Surrogate-model predictions

P-31c Ti3O(0001) on R-3 CrCl3(0001)
functional: surrogate r²SCAN+rVV10
remark: this method failed a lab check: work of separation
work of separation W<sub>sep</sub>: 1.04 J m-2

interface between Ti (0001) and V-terminated VB<sub>2</sub> (0001) (aluminium diboride type)
functional: surrogate r²SCAN+rVV10
remark: this method has passed no lab check, and failed one on pairs that react
work of separation W<sub>sep</sub>: 5.02 J m-2

Pm-3m LaPd3(111) on Pnma GeSe(100)
functional: surrogate r²SCAN+rVV10
remark: this method failed a lab check: work of separation
work of separation W<sub>sep</sub>: 1.44 J m-2

tetragonal AgGaSe<sub>2</sub> (101) on pyrite-type RuSe<sub>2</sub> (100)
functional: surrogate r²SCAN+rVV10
work of separation W<sub>sep</sub>: 0.75 J m-2

Pm-3m Ni3Si(100) on Pnma SrRuO3(010)
functional: surrogate r²SCAN+rVV10
work of separation W<sub>sep</sub>: 3.63 J m-2

orthorhombic ThSe<sub>2</sub> (001) on antifluorite Li<sub>2</sub>O (111)
functional: surrogate r²SCAN+rVV10
work of separation W<sub>sep</sub>: 0.85 J m-2

cubic LaCd (100) on C15 HfMo<sub>2</sub> (100)
functional: surrogate r²SCAN+rVV10
work of separation W<sub>sep</sub>: 3.56 J m-2

tetragonal Nb<sub>5</sub>Si<sub>3</sub> (100) on tetragonal CoSn<sub>2</sub> (101)
functional: surrogate r²SCAN+rVV10
work of separation W<sub>sep</sub>: 2.82 J m-2